Y3Ag4Zn4 (space group Immm) | ML-r²SCAN | ε″ (interband, 2 eV) 8.4
tetragonal Ca5 Ir1 Pd4 (space group P4/mmm) | ML-r²SCAN | ε″ (interband, 2 eV) 9.1